Estimates, from a fitted model

# ML-estimated enthalpy of formation from the elements [eV/atom]; ML-estimated point of fusion [kelvins]; ML-estimated thermal expansion coefficient [10⁻⁶/K]; ML-estimated bulk modulus B [GPa]
Na₁₂P₁₁Sn₂ | -0.47 930 27 30
InRh₃ | -0.22 1700 11 200
IrNd | -0.61 1800 10 110
Fe2Pb3O8 (C2) | -1.32 1300 10 110
Ca₂F₂Te | -3.23 1600 20 55
H₄Ir₆S₄ | -0.15 1000 10 90
RbClTe4 | -0.57 670 30 17
Mg₂O₄Pb | -2.17 1800 9 140
Dy₂O₅Si | -3.71 2200 7.2 110
H₃KO₅S | -1.52 570 31 23
AlP3 | -0.39 1200 7.7 77
SbTeIr4F17 | -1.68 730 18 32
AsBrCa₂ | -1.81 1700 22 36
H₂ILa | -1.11 1300 18 34
GeO₄Sn | -1.96 1700 4.7 220
BaEu₃Si₂ | -0.58 1400 17 31